Rough figures, taken from calculations and perturbed at random.

For a system consisting of Zn on Al's site next to Zr on Al's site in α-Al2O3 (R-3c), the approximate HSE06 hybrid DFT complex binding energy (> 0 is attractive) for neutral pair from neutral constituents is about 6.43 eV.
We report the approximate r²SCAN with HSE06 band edges p-type barrier height for 4H-SiC(000-1) with a V3B2 overlayer (remark: this method failed its lab check) as 2.35 eV.
Approximate dielectric-dependent hybrid+SOC | a NaTaO3/AgTa0.5Sb0.5O3 heterostructure, (001) orientation, at the in-plane lattice constant of NaTaO3 | VBO (NaTaO3 relative to AgTa0.5Sb0.5O3) | about -0.61 eV
Going by approximate r2SCAN meta-GGA, the upper bound for the barrier height of long-range 3-D migration for interstitial Zr (Zr_i) diffusion in gallium(III) nitride (+4 charge state) (remark: In r2SCAN a form with the displaced host atom further from the guest, or the host further rearranged, lies up to 0.2 eV below the lowest compact form) should be about 2.35 eV.
When the H interstitial complexed with P incorporated on the Si sublattice in alpha-quartz silicon dioxide (P3_221) (remark: the host may rearrange around P_Si–H_i(-2)) is treated with approximate r2SCAN meta-GGA, the complex binding energy (> 0 is attractive) for (P_Si-H_i)′′ from P_Si′ + H_i′ is -0.29 eV.
The entry for an O vacancy complexed with Ge incorporated on the Y sublattice in C-type yttria records the approximate r2SCAN meta-GGA (3+/+) CTL above the VBM as 1.4 eV.
[approximate HSE06 hybrid DFT] The complex binding energy (> 0 is attractive) for neutral pair from neutral constituents for the F interstitial complexed with Si incorporated on the In sublattice in bixbyite indium(III) oxide (remark: Si_In–F_i(0) is lower with its parts further apart; Si_In–F_i can rearrange into a lower defect; F_i can rearrange into a lower defect) is 2.39 eV.
For the H interstitial complexed with Sn incorporated on the In sublattice in indium(III) phosphide, the complex binding energy (> 0 is attractive) for neutral pair from neutral constituents expected from approximate HSE06 hybrid DFT is 1.0 eV.
With exchange and correlation described by approximate HSE06 hybrid DFT, the ΔEm ([0 0 1] direction) for Cu migration by the interstitial mechanism in HfSiO4 (I41/amd, zircon-type, charge +2, unpaired electrons: 1) is 0.4 eV.
Modelling C on Si's site next to interstitial N in 4H-SiC (P63mc) (remark: C_Si–N_i(0) can rearrange into a lower defect; C_Si–N_i can rearrange into a lower defect; N_i can rearrange into a lower defect) with approximate r2SCAN meta-GGA, one finds that the complex binding energy (> 0 is attractive) for (C_Si-N_i)^× from C_Si^× + N_i^× is 1.9 eV.
When Y incorporated on the Ca sublattice complexed with La incorporated on the Ca sublattice in fluorite calcium fluoride (remark: the host may rearrange around La_Ca–Y_Ca(0)) is treated with approximate r2SCAN meta-GGA, the (+/0) CTL above the VBM is 6.95 eV.
In the case of a substitutional antimony impurity at the amorphous-Ti0.50Si0.50-on-Si contact (sample 15, atomic plane 2, Si site 4, first shell of 1 Ti and 4 Si), the ΔΦBn from approximate r²SCAN (Ansatz, on VASP's structure) is about -0.33 eV.
According to approximate HSE06 hybrid DFT, the ΔE_seg (GaAs bulk → interface) for H as an interstitial at the interface of Al0.25Ga0.75As on GaAs(001) (1.56×10¹⁴ per cm²) equals -0.05 eV.
Within the approximate HSE06 hybrid DFT approximation, the 3D migration energy barrier Em for vacancy-assisted diffusion of substitutional F on O sites in α-quartz silicon dioxide (+1 charge state) (remark: r2SCAN's barrier changed by +0.31 eV from the smaller supercell to the larger, so it may not be converged in the cell's size; The r2SCAN search in 72 sites also met a path whose top is at only about 4.1 eV; At the highest saddle the closed shell isn't the lowest electronic state) takes the value 4.9 eV.
This section concerns the H interstitial complexed with La incorporated on the Hf sublattice in zircon-type hafnium orthosilicate, whose complex binding energy (> 0 is attractive) for neutral pair from neutral constituents in approximate HSE06 hybrid DFT is 6.2 eV.
According to approximate r2SCAN meta-GGA, the ΔE_seg (AlN bulk → interface) for tin sitting on aluminum or gallium sites where the AlN layer meets the underlying GaN(0001) (at a coverage of 0.71 × 10¹⁴ atoms cm⁻²) equals about -0.1 eV.
Estimated complex binding energy (> 0 is attractive) for neutral pair from neutral constituents for O incorporated on the As sublattice complexed with Mg incorporated on the Ga sublattice in gallium(III) arsenide (approximate HSE06 hybrid DFT): 2.0 eV.
The value we adopt for the approximate r²SCAN+rVV10 with HSE06 band edges CBO (GaP relative to AgAlSe2) of AgAlSe2(101) with a GaP(100) overlayer is about 0.48 eV.
